We used a machine-learned model to estimate what the named method would give for every value below; these are not calculations or measurements. Some random noise has been added.

We report the estimated HSE06 E$_{bind}$ (neutral pair from neutral constituents, energy released on pairing) for the $\mathrm{C_{i}}$-$\mathrm{As_{O}}$ complex in baddeleyite (zirconia) as 1.1 eV.
For a vacancy of N next to interstitial F in Si2N2O (Cmc21), the binding energy (positive if they attract) (between neutral defects) at the estimated HSE06 level of theory is 4.97 eV.
The entry for interstitial Ag next to interstitial F in alpha-SnO (P4/nmm) records the estimated HSE06 pair binding energy (neutral defects, positive if bound) as about 0.6 eV.
[estimated HSE06] The pair binding energy (positive = bound) for neutral defects for the complex formed by a Sb atom occupying an O lattice site and a B atom occupying a N lattice site in Si$_2$N$_2$O (Cmc2$_1$) is 2.51 eV.
Going by estimated HSE06, the binding energy (positive if they attract) (between neutral defects) for a defect pair of Br substituting for O and a Zn interstitial defect in bixbyite indium oxide (Ia-3, no. 206) should be -0.9 eV.
For As on the Mo sublattice next to Cd substituting for Te in ML MoTe2, the binding energy (separated minus paired, all defects neutral) at the estimated HSE06 level of theory is 2.0 eV.
For vanadium on the indium site neighboring the boron interstitial in indium monophosphide, the pairing energy (energy cost of separating the pair) for neutral pair from neutral constituents expected from estimated HSE06 is about 1.8 eV.
Evaluating the binding energy of the complex for neutral defects (energy released on pairing) for the P-Cr pair (P<sub>N</sub>–Cr<sub>i</sub>) in β-trisilicon tetranitride (P6<sub>3</sub>/m, hexagonal) with estimated HSE06 gives about 1.0 eV.
